Estimated by a model fitted to DFT

ML-r2SCAN+rVV10 gives cubic HfRu(111)/cubic TiW(111) [bcc (111)] a work of separation of 6.9 J m-2.
ML-r2SCAN+rVV10 predicts that C40 NbGe$_{2}$(10-11)/hexagonal CaAgAs(10-10) (remark: this method failed a lab check: work of separation) has a work of separation of 1.8 J m-2.
ML-r2SCAN+rVV10 gives Fm-3m Co2MnSi(110) on Pm-3m ScPt(110) a work of separation of 3.3 J m-2.
ML-r2SCAN+rVV10 gives cubic YZn(100)/hexagonal MoC(11-20) a work of separation of 3.4 J m-2.